## YGe3 (010)/bcc W (100) interface, coincidence cell 4
ML-r2SCAN+rVV10 results
remark: this method failed a lab check
work of separation (WoS): 4.69 J m-2

## Ca2SnO4 (Cmc21)
ML-r2SCAN0 results
remark: without LO-TO splitting
ω_max(Γ): 708 cm⁻¹

## HgSbAs (P3m1), (01-13) surface
ML-DFT (r2SCAN) results
surface energy γ: 0.27 J m-2

## CsNa3Li12Si4O16(001) surface (I4/m, No. 87)
ML-r2SCAN+rVV10 results
E_vac − E_VBM: 4.80 eV

## AlWO3(ORb)3(21-30) surface (P63, No. 173)
ML-r2SCAN+rVV10 results
surface energy γ: 0.48 J m-2

## TiSnO4 (I41md, No. 109), Cl at the O position (Cl_{O})
ML-r2SCAN with HSE06 band edges results
remark: further charges may be stable
acceptor ionization energy (-1/0): 3.51 eV

## Ca2SiSe3S (P21/m, No. 11)
ML-r2SCAN and r2SCAN+rVV10 results
ion-clamped dielectric constant: 5.19

## amorphous Si58In21Sb21 oxide
ML-DFT (r2SCAN) results
remark: a learned potential made the glass
static dielectric constant ε0: 7.35